UBi2SbPt2S9 [C2/m], temperature: 300 by ML-r2SCAN+rVV10 -> isotropic average of the lattice thermal conductivity tensor at 300 K without isotopic disorder (phonon Boltzmann equation, r2SCAN meta-GGA) 1.7 W/m·K
HgCdTe2 [Pmn21], at 300 K by ML-r2SCAN+rVV10 -> phonon thermal conductivity of the isotopically pure crystal 0.7 W/m·K